Machine-learning estimates, not calculations

Crystal  Symmetry  Case  Functional  Remark  Result
monoclinic ZrO2  -  Ta-on-Zr substitution and a single C atom replacing Zr on neighbouring sites  ML-predicted HSE06  shallow levels aren't counted  energy of the +4/+3 transition above the valence band top 0.23 eV
monoclinic HfO2  -  complex of La at a Hf site and P in place of one O atom  ML-predicted HSE06  -  binding energy at E_F = the conduction band's bottom -0.11 eV
rutile SnO2  -  nearest-neighbor pair of a K_i interstitial and C replacing an O atom  ML-predicted HSE06  -  binding energy (positive if they attract) (between neutral defects) 1.24 eV
wurtzite ZnO  P63mc  F_O-N_O pair  surrogate HSE06  -  binding energy of the complex formed via F_O(+1) + N_O(0) → F_O–N_O(+1) 0.09 eV
CdTe  F-43m  Ti_i carrying total charge 0, zinc-blende  ML-estimated r2SCAN  -  long-range migration barrier 0.83 eV
3C-SiC  -  0 state of vacancy-mediated Mo_Si (V_Si partner)  estimated r2SCAN  -  migration barrier 5.03 eV
bulk hexagonal BN  -  W_B-Zr_B complex  surrogate HSE06  -  binding energy (positive if they attract) (W_B(-1) + Zr_B(-1) → W_B–Zr_B(-2)) 1.06 eV
β-Ga2O3  -  Br on interstitial sites in the +3 charge state  estimated HSE06  -  rate-limiting migration barrier 0.78 eV
alpha-Al2O3  R-3c  nearest-neighbour configuration of As substituting for O and the Sn-on-Al substitution  surrogate HSE06  -  charge-conserving binding energy for As_O(+2) + Sn_Al(+1) → As_O–Sn_Al(+3) -0.42 eV
TiO2  I41/amd  interstitial Br atoms carrying total charge +3, anatase  estimated r2SCAN  -  migration barrier 1.32 eV
2H-MoS2  P63/mmc  1NN complex of Cu at a site normally held by Mo with Ca substituting for Mo  ML-HSE06  shallow levels aren't counted  transition level above valence band (-1/-2) 0.68 eV
HfSiO4  I41/amd  nearest-neighbor pair of interstitial Ni and Ti in place of one Hf atom  estimated HSE06  -  fixed-charge binding energy (q = 0) 0.97 eV
cubic GaP  -  C_P-Ni_i complex  estimated HSE06  -  charge-conserving binding energy for C_P(-1) + Ni_i(+1) → C_P–Ni_i(0) 0.73 eV
α-SnO  P4/nmm  Fe on the Sn sublattice as a nearest neighbour of Li substituting for Sn  ML-HSE06  shallow levels aren't counted  +1/0 level below the conduction band minimum 0.53 eV
InGaZnO4  P2/m  Ge_Zn-F_i complex, an ordered alloy  surrogate HSE06  shallow levels aren't counted  distance of the +2/+1 level below the conduction band 2.88 eV
bixbyite In2O3  -  Be_In-P_In pair  estimated HSE06  shallow levels aren't counted  transition level above valence band (+2/+1) 0.78 eV